Estimates from a network trained on simulations for possibly hypothetical materials (not simulated directly):

| compound | symmetry | case | method | remark | transition level ε(0/+1) measured from the VBM [eV] |
|---|---|---|---|---|---|
| rhombohedral YOF | R-3m | Y vacancy | ML-HSE06 | further charges may be stable | 1.77 |
| orthorhombic Hf3N4 | Pbam | N vacancy | ML-r²SCAN with HSE06 band edges | further charges may be stable | 1.75 |
| tetragonal ordered CdTe0.2S0.8 | I-4m2 | Te interstitial | ML-r²SCAN+rVV10 with HSE06 band edges | further charges may be stable | 0.40 |
| Au2O(SeO3)2 | Pba2 | Cl on O's site | ML-r²SCAN+rVV10 with HSE06 band edges | further charges may be stable | 1.97 |
| Sr2GeO4 | Fddd | F on O's site | ML-HSE06 | further charges may be stable | 3.89 |
| AlN | P42/mnm | C on N's site | ML-HSE06 | further charges may be stable | 0.73 |
| orthorhombic GaZn2O2N | Cmc21 | substitutional Tm on the Zn site | ML-r²SCAN with HSE06 band edges | further charges may be stable; 4f levels left out | 2.61 |
| monoclinic TaYO4 | P2/c | substitutional Ti on the Ta site | ML-r²SCAN with HSE06 band edges | further charges may be stable | 0.86 |
| monoclinic ordered ZnSnAs0.5P1.5 | C2 | substitutional Y on the Sn site | ML-HSE06 | further charges may be stable | 0.01 |
| monoclinic ordered CdSiAs0.5P1.5 | C2 | substitutional Be on the Cd site | ML-HSE06 | further charges may be stable | 0.01 |
| tetragonal ordered CuIn0.5Al0.5S2 | I-42m | substitutional Sn on the In site | ML-HSE06 | further charges may be stable | 1.09 |
| tetragonal TaCeO4 | P-421c | O vacancy | ML-DD-RSH-CAM | further charges may be stable | 3.04 |